Surrogate-model predictions

{"compound": "Fm-3m Au(110) on R-3c TeO3(01-12)", "method": "surrogate r2SCAN+rVV10", "remark": "this method failed a lab check: work of separation", "work of separation W_sep [J m⁻²]": 1.8}